A fitted model's guesses.

1. Au(001)/Ti-terminated Ti2AlC(0001) stack: ML-r2SCAN+rVV10 (remark: this method failed a lab check) reversible work per unit area to separate the interface into two free surfaces 4.57 J/m²
2. Na(110)/V-terminated V3Si(111) stack: ML-r2SCAN+rVV10 (remark: this method failed a lab check) reversible work per unit area to separate the interface into two free surfaces 1.28 J/m²